# Estimates from a network trained on simulations for real and hypothetical materials

Crystal & Space group & System & Theory & Result \\
\hline
ZnIn2Se4 & Fd-3m & - & ML-DFT-HSE06 & optical permittivity ε_opt 7.65 \\
BaHgSnTe4 & P4/nbm & (001) facet, from the bulk band edges & ML-DFT-r2SCAN & ionization energy 5.02 eV \\